Estimates, from a fitted model

For each compound: ML-estimated nanoindentation hardness [GPa]; ML-estimated formation enthalpy [eV per atom]; ML-estimated Debye θ [K]; ML-estimated volume per atom [Å³]; ML-estimated room-temperature thermal conductivity [W/mK]
Eu0.99Ba0.01 = 0.180 -0.08 120 48.6 1.85
Amm2 Li0.9Zn0.1B6C = 27.2 -0.24 1200 7.59 24.4
Ni6Al5Co = 3.21 -0.57 470 11.81 48.7
Zn4BeLaInTe8 (F-43m, no. 216) = 2.22 -0.68 200 29.1 1.09
Fm-3m Ti0.86V0.14C = 32.0 -0.90 910 10.26 30.6
LuVGa2 (Immm, no. 71) = 4.23 -0.47 330 17.31 13.3
AlV2N = 6.8 -0.83 670 11.56 27.9
Fe5SiP2 (I4/mcm, no. 140) = 9.1 -0.47 490 11.51 4.92